Estimates for ideal, clean interfaces

orthorhombic BaPd(010)/hexagonal K3Bi(0001) stack
functional: ML-predicted r²SCAN+rVV10
remark: this method failed a lab check: work of separation
work of separation: 0.39 J/m²

cubic Li(110)/cubic K2S(110) stack
functional: ML-predicted r²SCAN+rVV10
remark: this method failed a lab check: work of separation
work of separation: 0.53 J/m²

cubic Pt(111)/hexagonal ZnO(0001)B stack
functional: ML-predicted r²SCAN+rVV10
remark: this method failed a lab check: work of separation
work of separation: 1.84 J/m²

Pa-3 MgSe2(110) on P213 RuSi(110)
functional: ML-predicted r²SCAN+rVV10
work of separation: 1.98 J/m²

Mo(110) on V-ended V3Si(111) (A15 structure)
functional: ML-predicted r²SCAN+rVV10
remark: this method has passed no lab check, and failed one on pairs that react
work of separation: 4.84 J/m²

hexagonal Ta5N6(10-10)/orthorhombic NiGe(011) stack
functional: ML-predicted r²SCAN+rVV10
work of separation: 2.71 J/m²

cubic Ni3Ge(110)/cubic ThN(100) stack
functional: ML-predicted r²SCAN+rVV10
work of separation: 3.53 J/m²

cubic Ni(100)/monoclinic Y2Si2O7(010) stack
functional: ML-predicted r²SCAN+rVV10
remark: this method failed a lab check: work of separation
work of separation: 0.92 J/m²